# ML estimates for real and hypothetical materials

According to ML-r²SCAN, Sc3Ni3Zn (#63) has a reflectance (450 nm) of 51.8 %.